{"formula": "scheelite-type ZrGeO4(001) with a Ruddlesden-Popper Ba2ZrS4(001) overlayer", "xc": "ML-r²SCAN+rVV10", "remark": "this method failed a lab check", "work per unit area to separate the interface into two free surfaces [J m⁻²]": 0.7}
{"formula": "P63mc AlN(10-10) on Pnma GaO2H(100)", "xc": "ML-r²SCAN+rVV10", "remark": "this method failed a lab check", "work per unit area to separate the interface into two free surfaces [J m⁻²]": 1.5}
{"formula": "P63mc MoN(10-10) on R-3c NaNO3(10-11)", "xc": "ML-r²SCAN+rVV10", "remark": "this method failed a lab check", "work per unit area to separate the interface into two free surfaces [J m⁻²]": 1.4}
{"formula": "Fm-3m Al(100) on R3m NiS(11-20)", "xc": "ML-r²SCAN+rVV10", "remark": "this method failed a lab check", "work per unit area to separate the interface into two free surfaces [J m⁻²]": 2.2}
{"formula": "P-62m Pd2Si(10-10) on Fm-3m Au(111)", "xc": "ML-r²SCAN+rVV10", "remark": "this method failed a lab check", "work per unit area to separate the interface into two free surfaces [J m⁻²]": 2.5}
{"formula": "I41/amd MoB(001) on I4/mmm Lu(101)", "xc": "ML-r²SCAN+rVV10", "remark": "this method failed a lab check", "work per unit area to separate the interface into two free surfaces [J m⁻²]": 3.9}
{"formula": "tetragonal Hf3Te2(001) with a TiO2(110) [P42/mnm] overlayer", "xc": "ML-r²SCAN+rVV10", "remark": "this method failed a lab check", "work per unit area to separate the interface into two free surfaces [J m⁻²]": 0.4}
{"formula": "cubic ZnSe(100) with a tetragonal PrOCl(001) overlayer", "xc": "ML-r²SCAN+rVV10", "remark": "this method failed a lab check", "work per unit area to separate the interface into two free surfaces [J m⁻²]": 0.5}
{"formula": "trigonal Ge2Sb2Te5(0001) with a body-centered tetragonal In(101) overlayer, fit 2", "xc": "ML-r²SCAN+rVV10", "remark": "this method failed a lab check", "work per unit area to separate the interface into two free surfaces [J m⁻²]": 0.5}
{"formula": "I4/mmm In(101) on Aem2 Bi2TeO5(100)", "xc": "ML-r²SCAN+rVV10", "remark": "this method failed a lab check", "work per unit area to separate the interface into two free surfaces [J m⁻²]": 0.4}
{"formula": "rhombohedral PdCoO2(0001) with a cubic SiC2N4(100) overlayer, fit 4", "xc": "ML-r²SCAN+rVV10", "remark": "this method failed a lab check", "work per unit area to separate the interface into two free surfaces [J m⁻²]": 2.4}
{"formula": "Fd-3m Si(100) on P4/nmm SnO(001)", "xc": "ML-r²SCAN+rVV10", "remark": "this method failed a lab check", "work per unit area to separate the interface into two free surfaces [J m⁻²]": 0.9}
{"formula": "rhombohedral Al2O3(01-12) with a cubic HfN(100) overlayer", "xc": "ML-r²SCAN+rVV10", "remark": "this method failed a lab check", "work per unit area to separate the interface into two free surfaces [J m⁻²]": 1.7}
{"formula": "cubic Mg2Sn(110) with a monoclinic TiO(20-1) overlayer", "xc": "ML-r²SCAN+rVV10", "remark": "this method failed a lab check", "work per unit area to separate the interface into two free surfaces [J m⁻²]": 1.3}
{"formula": "rhombohedral KErTe2(10-14) with a tetragonal CoGa3(001) overlayer", "xc": "ML-r²SCAN+rVV10", "remark": "this method failed a lab check", "work per unit area to separate the interface into two free surfaces [J m⁻²]": 1.0}
{"formula": "Fm-3m K2PtCl6(111) on Fd-3m TiW(111) [bcc (111)]", "xc": "ML-r²SCAN+rVV10", "remark": "this method failed a lab check", "work per unit area to separate the interface into two free surfaces [J m⁻²]": 2.6}